Estimates, from a fitted model

Table. ML-estimated band gap E_g [electron volts].
Ni3TeO5.64Se0.36: 3.10
Na9As3InBr3: 1.57
K3PW3O13: 3.37
CsAg2Te0.95S0.05Se6: 1.58
Ga9LiTe14: 1.24
Cu0.8FPd0.2SeSr: 2.31
BaK2GeS4: 3.79
Rb2CBr6: 3.52
BaAg2S4Si: 2.40
FeCuSeF: 1.38
YFe2BiO6: 1.82
NaYS2O8: 7.44
Fm-3m Cs2WN1.95F4.05: 3.63
Cs2KLuH6: 3.98
Lu0.32Tb0.68VO4: 3.55
R-3m Cs0.92Na0.08Te2O6: 1.43